Te2O3(SbO4)2 [Pnnm]
functional: ML-r2SCAN shifted to the HSE06 gap
absorption coefficient at 589 nm from direct transitions: 0.0 per μm

C6H4GaNO2 [P2_1/c, monoclinic]
functional: ML-r2SCAN+rVV10 shifted to the HSE06 gap
absorption coefficient at 589 nm from direct transitions: 0.0 per μm

LiAgRa2F6 [R-3]
functional: ML-r2SCAN shifted to the HSE06 gap
absorption coefficient at 589 nm from direct transitions: 0.0 per μm

C8H13NO3 [P-1, triclinic]
functional: ML-r2SCAN+rVV10 shifted to the HSE06 gap
absorption coefficient at 589 nm from direct transitions: 0.0 per μm

ordered Mg0.5Zn0.5S [Pnc2, orthorhombic]
functional: ML-r2SCAN shifted to the HSE06 gap
absorption coefficient at 589 nm from direct transitions: 0.0 per μm

TlTcHI6 [P1, triclinic]
functional: ML-r2SCAN+rVV10 shifted to the HSE06 gap
absorption coefficient at 589 nm from direct transitions: 16.7 per μm

Ba2SrSnO4 [Imma, orthorhombic]
functional: ML-r2SCAN+rVV10 shifted to the HSE06 gap
absorption coefficient at 589 nm from direct transitions: 0.0 per μm

B18H12Br2O2Pd [P-1, triclinic]
functional: ML-r2SCAN+rVV10 shifted to the HSE06 gap
absorption coefficient at 589 nm from direct transitions: 0.0 per μm

Na4Cd2Pb3O10 [C2/c, monoclinic]
functional: ML-r2SCAN shifted to the HSE06 gap
absorption coefficient at 589 nm from direct transitions: 0.1 per μm

Ca2NbPO6 [P21/c]
functional: ML-r2SCAN+U shifted to the HSE06 gap
absorption coefficient at 589 nm from direct transitions: 0.6 per μm

RbYPo2 [R-3m]
functional: ML-r2SCAN shifted to the HSE06 gap + spin-orbit coupling
absorption coefficient at 589 nm from direct transitions: 10.9 per μm

LiCrTc2O6 [R3, rhombohedral]
functional: ML-r2SCAN+U shifted to the HSE06 gap
absorption coefficient at 589 nm from direct transitions: 8.6 per μm

RbPdPS4 [I2_12_12_1, orthorhombic]
functional: ML-r2SCAN+rVV10 shifted to the HSE06 gap
absorption coefficient at 589 nm from direct transitions: 0.0 per μm

Al2TiCl8 [P2_1/c, monoclinic]
functional: ML-r2SCAN+U+rVV10 shifted to the HSE06 gap
absorption coefficient at 589 nm from direct transitions: 0.0 per μm

Ge3Mo2O9 [P-1, triclinic]
functional: ML-r2SCAN+U shifted to the HSE06 gap
absorption coefficient at 589 nm from direct transitions: 0.3 per μm

LaWN3 [R3c]
functional: ML-r2SCAN shifted to the HSE06 gap
absorption coefficient at 589 nm from direct transitions: 0.0 per μm